Estimates, from a fitted model

# ML-estimated electrical resistivity [μΩ cm]; ML-estimated highest phonon frequency [cm⁻¹]
Al2ErNi3, 21.8 380
YGePb, 51 190
BaCd9Rh2, 36.2 190
BaAl9Pt2, 27.7 380
CeMo2Si2Ga, 131 430
Cu0.98Pd0.02, 2.30 260
Cu2CaP2, 42.0 350
NiEuSi3, 50.0 390